Machine-learning estimates, not calculations

According to ML-estimated r2SCAN+rVV10, ditantalum silicide (211) deposited on zinc selenide (100) (remark: this method failed a lab check: work of separation) has a work of interfacial separation of 1.82 J m-2.
According to ML-estimated r2SCAN+rVV10, hexagonal carbon (0001) deposited on RbSmSe₂ (0001) (remark: this method failed a lab check: work of separation) has a work of interfacial separation of 0.21 J m-2.
At the ML-estimated r2SCAN+rVV10 level, Fm-3m NaI(110) on P42/mnm ZnF2(100) shows a work of interfacial separation of 0.64 J m-2.
At the ML-estimated r2SCAN+rVV10 level, LaRh (010) deposited on Nb₆C₅ (021) shows a work of interfacial separation of 2.38 J m-2.